Surrogate-model predictions

- nickel germanide (101)/Co<sub>2</sub>FeAl(111): surrogate r2SCAN+rVV10 work of separation W<sub>sep</sub> 4.22 J/m²
- niobium diarsenide (10-1)/titanium disulfide (0001): surrogate r2SCAN+rVV10 (remark: this method failed a lab check: work of separation) work of separation W<sub>sep</sub> 0.47 J/m²
- P63/mmc Mg(10-10) on F-43m BN(110): surrogate r2SCAN+rVV10 (remark: this method failed a lab check: work of separation) work of separation W<sub>sep</sub> 0.91 J/m²
- 6H SiC(0001)B on I41/amd CaCrO4(110): surrogate r2SCAN+rVV10 work of separation W<sub>sep</sub> 1.68 J/m²
- molybdenum diboride (01-12)/niobium ditelluride (10-1): surrogate r2SCAN+rVV10 work of separation W<sub>sep</sub> 1.39 J/m²
- trinickel diselenide (01-12)/copper(110): surrogate r2SCAN+rVV10 work of separation W<sub>sep</sub> 1.36 J/m²
- lanthanum monosulfide (100)/indium(101): surrogate r2SCAN+rVV10 work of separation W<sub>sep</sub> 1.2 J/m²
- gadolinium niobate (010)/Sc<sub>4</sub>C<sub>3</sub>(110): surrogate r2SCAN+rVV10 work of separation W<sub>sep</sub> 1.69 J/m²
- P63/mmc Mg(0001) on F-43m CdS(111)A: surrogate r2SCAN+rVV10 (remark: this method failed a lab check: work of separation) work of separation W<sub>sep</sub> 0.96 J/m²
- Ti<sub>2</sub>InN(10-10)/titanium diselenide (0001): surrogate r2SCAN+rVV10 work of separation W<sub>sep</sub> 1.11 J/m²
- trinickel silicide (111)/zinc metatitanate (0001): surrogate r2SCAN+rVV10 (remark: this method failed a lab check: work of separation) work of separation W<sub>sep</sub> 1.24 J/m²
- trigonal silica(10-11)/cadmium fluoride (111): surrogate r2SCAN+rVV10 work of separation W<sub>sep</sub> 2.19 J/m²